Calculated results with some random noise added

approximate HSE06 predicts that Mg on Si's site next to interstitial H in 4H-SiC has a complex binding energy with E_F at the conduction band's bottom of -0.24 eV. approximate HSE06 gives a complex of a missing Se atom and a H_i interstitial in zinc-blende ZnSe (F-43m) a ε(+1/-1) − E_V of 1.33 eV. approximate HSE06 predicts that Al at a site normally held by C as a nearest neighbour of interstitial C in diamond (C) (remark: Al_C–C_i(+3) has rearranged away from the named sites; Al_C–C_i(+3) may not be converged) has a binding energy evaluated at the valence band's top of 4.85 eV. approximate HSE06 predicts that a lanthanum atom occupying a hafnium site paired with lanthanum on the hafnium site in HfZrO4 (Pc) (an ordered alloy) (remark: the host may rearrange around La_Hf–La_Hf(0); La_Hf–La_Hf can rearrange into a lower defect) has a E_B (neutral) of 0.56 eV. approximate HSE06 gives Mg substituting for Hf paired with Si at a Hf site in monoclinic HfO2 (remark: some electrons of Mg_Hf–Si_Hf(-3) may be the host's own; some electrons of Mg_Hf–Si_Hf(-4) may be the host's own; Mg_Hf–Si_Hf(-4) may not be converged) a thermodynamic charge transition level (-3/-4) from the valence band of 5.67 eV. approximate HSE06 predicts that Hf replacing a Si atom next to Zr substituting for Si in low quartz (SiO2) has a +1/0 level, VBM-referenced of 1.32 eV. approximate HSE06 predicts that one Ge atom in place of a host Al atom and one Ge atom in place of a host Al atom side by side in α-Al2O3 (remark: some electrons of Ge_Al–Ge_Al(-4) may be the host's own) has a transition level above valence band (-2/-4) of 7.93 eV. approximate HSE06 predicts that an extra, interstitial H atom in silicon has a +1/-1 thermodynamic level (from VBM) of 1.01 eV. approximate HSE06 gives Ge atom at an interstitial site, q = +2 in BN (P63/mmc) (hexagonal) a migration enthalpy (within the (0 0 1) plane) of 0.47 eV. approximate HSE06 gives the first-neighbour pair formed by the Hf-on-Al substitution and a single Be atom replacing Al in wurtzite AlN (P63mc) (remark: at or just beyond a band edge in HSE06) a transition level above valence band (-1/-2) of 6.01 eV. approximate HSE06 gives S on the N sublattice and an interstitial F atom on neighbouring sites in hexagonal GaN (remark: the host may rearrange around S_N–F_i(+2)) a transition level above valence band (+2/0) of 0.34 eV. approximate HSE06 predicts that the +2 state of interstitial Ti in CaF2 (fluorite-type, unpaired electrons: 2) has a migration energy (in all three dimensions) of 3.46 eV.